Estimated by a model fitted to DFT

Formula	Case	Method	Remark	Result
fluorite CaF2	complex of Zr at a site normally held by Ca and an extra C atom between lattice sites at nearest-neighbour separation	ML-estimated HSE06	shallow levels aren't counted	transition level below conduction band (-2/-3) 0 eV
beta-Ga2O3	Y_Ga substitution next to a Fe_i interstitial	ML-estimated HSE06	shallow levels aren't counted	+1/0 level below the conduction band minimum 0.54 eV
corundum (Al2O3)	Sc on Al's site next to Y on Al's site	ML-estimated HSE06	shallow levels aren't counted	CBM-referenced depth of ε(0/-2) 0.48 eV
α-GaN	Cl on N's site next to Na on Ga's site	surrogate HSE06	shallow levels aren't counted	ε(+1/0) measured down from the conduction band edge 2.8 eV